formula; space group; system; theory; remark; result
Ta2Se/1L-PbI2; -; -; ML-r2SCAN+rVV10 with HSE06 band edges; this method failed a lab check; Schottky barrier height for electrons -0.31 eV
La3Sc5O12; Ia-3d; -; ML-r2SCAN; -; modulus of rigidity (G) 60 GPa
KCu4Se3(001) surface; P4/mmm; -; ML-r2SCAN; -; work function φ 1.74 eV
Bi14Mo5O36; C2; Mo-site Mn (Mn_Mo), in the growth that favours it most; ML-r2SCAN with HSE06 band edges; further charges may be stable; defect formation energy with E_F halfway between the VBM and CBM 1.30 eV
YGe3N5; P2_12_12_1; -; ML-r2SCAN; -; enthalpy of formation -0.53 eV/atom
non-crystalline Sb36Ge12S52; -; -; ML-r2SCAN+rVV10; a learned potential made the glass; formation energy -0.17 eV/atom
AsFe2O4(110) surface; I4_1/a; from the bulk band edges; ML-HSE06; -; ionization potential (IP) 5.25 eV
Sn2GeMo3O12; Pnma; -; ML-r2SCAN; -; m_h* 6.3 mₑ